A fitted model's guesses for known or invented materials (not first-principles results):

orthorhombic PtGe(001) with a H-phase Ti2AlN(0001) overlayer | ML-r2SCAN+rVV10 (remark: this method failed a lab check) | ideal work of separation (W_sep): 3.98 J m-2
I41/amd BaCu2O2(112) on R-3m RbTbS2(10-14) | ML-r2SCAN+rVV10 (remark: this method failed a lab check) | ideal work of separation (W_sep): 1.02 J m-2
B1 KF(100) with a chalcopyrite MgGeAs2(110) overlayer, lattice match 2 | ML-r2SCAN+rVV10 (remark: this method failed a lab check) | ideal work of separation (W_sep): 0.29 J m-2
tetragonal ZnSnAs2(110) with a cubic Ag2O(100) overlayer | ML-r2SCAN+rVV10 (remark: this method failed a lab check) | ideal work of separation (W_sep): 1.58 J m-2
bixbyite Dy2O3(110) with a cubic CoSi(100) overlayer | ML-r2SCAN+rVV10 (remark: this method failed a lab check) | ideal work of separation (W_sep): 1.49 J m-2
I4/mcm Ta2Si(101) on Fd-3m ZnAl2S4(110), fit 2 | ML-r2SCAN+rVV10 (remark: this method failed a lab check) | ideal work of separation (W_sep): 1.79 J m-2
tetragonal Ba2OTe(001) with a hexagonal PbI2(0001) [4H polytype] overlayer | ML-r2SCAN+rVV10 (remark: this method failed a lab check) | ideal work of separation (W_sep): 0.23 J m-2
tetragonal Sm2O2Te(102) with a hexagonal WB2(0001) overlayer | ML-r2SCAN+rVV10 (remark: this method failed a lab check) | ideal work of separation (W_sep): 1.70 J m-2
F-43m AlAs(110) on Pnma BaCl2(100) | ML-r2SCAN+rVV10 (remark: this method failed a lab check) | ideal work of separation (W_sep): 0.68 J m-2
orthorhombic Sr2Si(100) with a body-centered cubic Li(100) overlayer, lattice match 2 | ML-r2SCAN+rVV10 (remark: this method failed a lab check) | ideal work of separation (W_sep): 0.75 J m-2
Pm-3m LaMg(110) on P42/n Nb3Si(100) | ML-r2SCAN+rVV10 (remark: this method failed a lab check) | ideal work of separation (W_sep): 2.65 J m-2
monoclinic LaTaO4(011) with a hexagonal LaZn5(0001) overlayer | ML-r2SCAN+rVV10 (remark: this method failed a lab check) | ideal work of separation (W_sep): 1.05 J m-2
I4/mmm In(101) on Fdd2 Au2O3(010), fit 2 | ML-r2SCAN+rVV10 (remark: this method failed a lab check) | ideal work of separation (W_sep): 3.57 J m-2
Fm-3m K2SnCl6(110) on R-3m Sb(0001) | ML-r2SCAN+rVV10 (remark: this method failed a lab check) | ideal work of separation (W_sep): 0.22 J m-2
P6/mmm YSi2(10-10) on P4/mmm Ca3BN3(100) | ML-r2SCAN+rVV10 (remark: this method failed a lab check) | ideal work of separation (W_sep): 1.35 J m-2
P63/mmc MnSb(10-10) on Pa-3 CuS2(100) | ML-r2SCAN+rVV10 (remark: this method failed a lab check) | ideal work of separation (W_sep): 1.00 J m-2